Surrogate-model predictions

Compound	Symmetry	System	Method	Remark	Result
β-Ga2O3	C2/m	rhenium replacing a gallium atom next to a missing oxygen atom	estimated HSE06	shallow levels aren't counted	transition level above valence band (+2/+1) 2.42 eV
monoclinic HfO2	-	Be on the Hf sublattice paired with a single Se atom replacing O at nearest-neighbour distance	ML-HSE06	shallow levels aren't counted	(+2/0) level measured from the valence band maximum 2.27 eV
bixbyite Sc2O3	-	1NN complex of N substituting for O with one Cr atom in an interstitial position	ML-estimated HSE06	shallow levels aren't counted	ε(+5/+3) above the valence band maximum 0.99 eV
C	Fd-3m	substitutional B on the C site and Au occupying one C site on neighbouring sites	surrogate HSE06	shallow levels aren't counted	position of the -2/-3 level above the VBM 5.2 eV